crystal; functional; remark; result
SiO2/HfO2 (amorphous, oxide dipole layer with Pr/W = 50/50); ML-r²SCAN; "a learned potential made the glass; this method failed a lab check; the HfO2 is largely crystalline"; ΔV_T -0.383 V
HfAl3 on Si(111); ML-r2SCAN with HSE06 band edges; this method failed a lab check; electron Schottky barrier 0.43 eV